Estimated by a model fitted to DFT

ML-predicted r²SCAN+rVV10 gives monoclinic ZrTe3 (001) on top of rhombohedral BaGeF6 (01-12) (remark: this method failed a lab check: work of separation) a W_sep of 0.28 J/m^2. ML-predicted r²SCAN+rVV10 gives body-centered tetragonal In (110) on top of cubic InP (110) (remark: this method failed a lab check: work of separation) a W_sep of 0.9 J/m^2.